Learned estimates of DFT results for materials that may not exist:

Mo₂Co₃Fe in P6₃/mmc
functional: ML-r²SCAN
plasma frequency: 2.9 eV

amorphous Si96Mg4 oxide
functional: ML-HSE06
remark: a learned potential made the glass
predicted gap with tail states: 6.1 eV